compound  symmetry  system  method  remark  result
S₄SnSr₂  No. 11  -  ML-r2SCAN + spin-orbit coupling  -  r²SCAN energy gap with spin-orbit interaction 2.38 eV
In₁₂Ir₅Ni₁₂Rh₁₀  No. 119  -  ML-r2SCAN meta-GGA  -  Im ε_inter at ħω = 1.25 eV 38.2
CuNi₂O₆S  No. 20  -  ML-r2SCAN+U shifted to the HSE06 gap  -  refractive index at 589 nm 2.00
CuZn(110) bonded to B-type pentoxide-structured niobium pentoxide (111)  -  -  ML-r2SCAN+rVV10  this method failed a lab check  contact angle θ 124 deg
Al₂Ga₈La₃Ni  No. 47  -  ML-r2SCAN meta-GGA  -  crystal density 6.32 g/cm³
Y-211 (Y211)  -  -  ML-r2SCAN meta-GGA  -  Young's modulus E 177 GPa
AgCsKO₄P  No. 62  -  ML-r2SCAN meta-GGA  -  electron mass parallel to the c-axis 0.69 m_e
NaZrO3  Pm-3m  -  ML-r2SCAN+rVV10  -  Young's modulus E 153 GPa
ordered HgSe₀.₇₅S₀.₂₅  No. 215  -  ML-r2SCAN meta-GGA  -  max. longitudinal piezo voltage constant g 64 mV m/N
La₇Ru₃  No. 186  -  ML-r2SCAN meta-GGA  -  crystal binding energy relative to isolated atoms 4.98 eV/atom
Mg₀.₈₇₅Zn₀.₁₂₅Se/In₀.₉₃₇₅Al₀.₀₆₂₅As₀.₅₆₂₅Sb₀.₄₃₇₅ on a (001) InP substrate  -  -  ML-HSE06 + spin-orbit coupling  -  estimated energy gap of In₀.₉₃₇₅Al₀.₀₆₂₅As₀.₅₆₂₅Sb₀.₄₃₇₅ 0.203 eV
CuSnZrS4  Imma  -  ML-r2SCAN meta-GGA  -  average interband ε₂ between 800 and 2500 nm 3.5
B₃CaGaO₇  No. 67  temperature: 300 K  ML-r2SCAN meta-GGA  -  heat-capacity-weighted anharmonic linewidth (% of frequency) 1.63
AlCoGa₂  No. 63  neutral vacant Al site, under aluminum-rich conditions  ML-r2SCAN meta-GGA  -  formation energy before geometry optimization 1.53 eV
Sc3Zn4Al2  C2/m  -  ML-r2SCAN meta-GGA  -  longitudinal elastic wave velocity (v_l) 6.05 km s⁻¹
ordered In₀.₅Ga₀.₅FeO₃  No. 164  -  ML-r2SCAN+U  -  estimated smallest valence-to-conduction band separation at the same k-point 2.27 eV
TiCr2(P2O7)2  P1  -  ML-HSE06 hybrid DFT  -  estimated smallest valence-to-conduction band separation at the same k-point 2.55 eV
ordered Rb₁.₂Na₀.₈BaS₂  No. 15  -  ML-r2SCAN+rVV10 shifted to the HSE06 gap  -  optical absorption edge at 1 μm⁻¹ (direct transitions only) 3.60 eV
SrCaTi2O6  Pmc21  -  ML-r2SCAN meta-GGA  -  energy difference between the first and second conduction bands 0.00 eV
CaO₃Zn₂  No. 194  -  ML-r2SCAN meta-GGA  -  average volume per atom 12.3 Å^3/atom
Sr2Mg10SiPt2  Fmmm  -  ML-r2SCAN meta-GGA  -  elastic constant C66 28.3 GPa
LuO₈W₂Zn  No. 13  -  ML-r2SCAN meta-GGA  -  crystal density 8.70 g/cm³
C₇Pd₆Sb₃V₉  No. 10  -  ML-r2SCAN meta-GGA  -  Im ε_inter at ħω = 1.25 eV 35.7
Ca₃OSe₂  No. 164  -  ML-r2SCAN+rVV10  -  ZPVE 35.5 meV per atom
germanium/Al₀.₆₂₅In₀.₃₇₅As on a (001) ZnSe₀.₈₁₂₅Te₀.₁₈₇₅ substrate  -  -  ML-HSE06 + spin-orbit coupling  -  estimated energy gap of In₀.₃₇₅Al₀.₆₂₅As 1.78 eV
Cs₃Mg₃Ni₇O₁₅  No. 9  -  ML-r2SCAN+U  -  vibrational contribution to the free energy at 100 K 64.1 meV per atom
Cr₂S₄Sr  No. 2  -  ML-r2SCAN+rVV10  -  saturation magnetisation μ_0M_s 0.001 T
Ac₃Ba₆GaPt₇Si₃  No. 6  -  ML-r2SCAN meta-GGA  -  Θ_D 154 K
AuI₆Na  No. 2  -  ML-r2SCAN+rVV10  -  energy separation between the two highest valence bands 0.100 eV
NaSe2O5  Cm  -  ML-r2SCAN+rVV10  -  ZPVE 65.1 meV per atom
IrAs8  I4/mmm  -  ML-r2SCAN meta-GGA  -  magnetic energy difference ΔE = E_other − E_FM (lowest-energy other order) -2 meV per magnetic atom
SnReCl6  P-31c  at 300 K  ML-r2SCAN+rVV10  -  lattice thermal conductivity at a grain size of 100 nm 0.62 W/m·K